Mn$_{2}$Au$_{2}$AgSr in P$\bar{3}$m1, #164 | ML-r2SCAN | elastic stiffness constant C$_{44}$: 28.7 GPa